Estimates from a network trained on simulations for materials that may not exist:

With ML-DFT (r2SCAN), we obtain for Ba3O8Ta2 (Cmce, No. 64) a vibrational Helmholtz free energy at 50 K of 54.9 meV/atom.
With ML-r2SCAN+U, we obtain for Mn2NiO24V6W3 (R3, No. 146) a vibrational Helmholtz free energy at 50 K of 71.5 meV/atom.
Calculations on Bi2MgSe10Y4 (C222, No. 21) with ML-DFT (r2SCAN) yield a vibrational Helmholtz free energy at 50 K of 22.9 meV/atom.
With ML-DFT (r2SCAN), we obtain for CHf2N (P42/mmc, No. 131) a vibrational Helmholtz free energy at 50 K of 63.8 meV/atom.
Calculations on olivine-type GeMn2Se4 with ML-DFT (r2SCAN) yield a vibrational Helmholtz free energy at 50 K of 26.1 meV/atom.
With ML-DFT (r2SCAN), we obtain for Al3Mn (Pm-3m, No. 221) a vibrational Helmholtz free energy at 50 K of 45.3 meV/atom.
Calculations on Ag2CdGeS4 (Pc, No. 7) with ML-DFT (r2SCAN) yield a vibrational Helmholtz free energy at 50 K of 31.9 meV/atom.
With ML-DFT (r2SCAN), we obtain for Ge7Mo3 (Im-3m, No. 229) a vibrational Helmholtz free energy at 50 K of 32.1 meV/atom.
Calculations on AlCd2NbO6 (P21/c, No. 14) with ML-r2SCAN+U yield a vibrational Helmholtz free energy at 50 K of 64.5 meV/atom.
Calculations on BaSnIrO6 (P-31c) with ML-DFT (r2SCAN) yield a vibrational Helmholtz free energy at 50 K of 63.6 meV/atom.
Calculations on As2Na2SrZn (P21, No. 4) with ML-DFT (r2SCAN) yield a vibrational Helmholtz free energy at 50 K of 24.4 meV/atom.
With ML-r2SCAN+U, we obtain for FeMnO12P3Pt (R3c, No. 161) a vibrational Helmholtz free energy at 50 K of 90.2 meV/atom.
With ML-DFT (r2SCAN), we obtain for Ba2F18Mg7 (P-1, No. 2) a vibrational Helmholtz free energy at 50 K of 54.5 meV/atom.
With ML-DFT (r2SCAN), we obtain for IrPt2B2 (C2/m) a vibrational Helmholtz free energy at 50 K of 50.5 meV/atom.
With ML-DFT (r2SCAN), we obtain for FeNb3S4 (P-1, No. 2) a vibrational Helmholtz free energy at 50 K of 44.2 meV/atom.
Calculations on SSiSr3 (Pbam, No. 55) with ML-DFT (r2SCAN) yield a vibrational Helmholtz free energy at 50 K of 24.9 meV/atom.
Calculations on Na3O6S2Te3 (R-3, No. 148) with ML-DFT (r2SCAN) yield a vibrational Helmholtz free energy at 50 K of 52.9 meV/atom.
Calculations on Sc3Se6Sn2Y5 (R-3m, No. 166) with ML-DFT (r2SCAN) yield a vibrational Helmholtz free energy at 50 K of 26.6 meV/atom.
Calculations on LaPS2Se2 (P-1, No. 2) with ML-r2SCAN+rVV10 yield a vibrational Helmholtz free energy at 50 K of 37.8 meV/atom.
Calculations on Ag4Al2Cu2MgP2Se12 (I-4, No. 82) with ML-DFT (r2SCAN) yield a vibrational Helmholtz free energy at 50 K of 28.8 meV/atom.
Calculations on Sr6SnO8 (Fm-3m) with ML-DFT (r2SCAN) yield a vibrational Helmholtz free energy at 50 K of 47.2 meV/atom.
Calculations on BiNaO4Pd2 (P4/nmm, No. 129) with ML-DFT (r2SCAN) yield a vibrational Helmholtz free energy at 50 K of 58.7 meV/atom.
Calculations on Ba3O5Zn2 (Pbcn, No. 60) with ML-r2SCAN+U yield a vibrational Helmholtz free energy at 50 K of 41.8 meV/atom.
With ML-r2SCAN+rVV10, we obtain for Mg2SeO (Pmmn) a vibrational Helmholtz free energy at 50 K of 51.2 meV/atom.
Calculations on C4CaNi3O12 (R32, No. 155) with ML-r2SCAN+U yield a vibrational Helmholtz free energy at 50 K of 105.5 meV/atom.
With ML-DFT (r2SCAN), we obtain for CaO4SnZn (Imma, No. 74) a vibrational Helmholtz free energy at 50 K of 61.8 meV/atom.
With ML-r2SCAN+U, we obtain for Ni2O5Y2 (R3m, No. 160) a vibrational Helmholtz free energy at 50 K of 59.4 meV/atom.
Calculations on BRhPb3O6 (R-3) with ML-r2SCAN+rVV10 yield a vibrational Helmholtz free energy at 50 K of 65.9 meV/atom.
Calculations on BiZn2VO6 (Pnma) with ML-DFT (r2SCAN) yield a vibrational Helmholtz free energy at 50 K of 62.6 meV/atom.
With ML-DFT (r2SCAN), we obtain for Ba6SrHf(BO3)6 (R-3) a vibrational Helmholtz free energy at 50 K of 82.8 meV/atom.
Calculations on Cd4MgS5 (I-4, No. 82) with ML-DFT (r2SCAN) yield a vibrational Helmholtz free energy at 50 K of 34.0 meV/atom.
With ML-r2SCAN+rVV10, we obtain for Ag2SSnTe3Zn (Cm, No. 8) a vibrational Helmholtz free energy at 50 K of 20.8 meV/atom.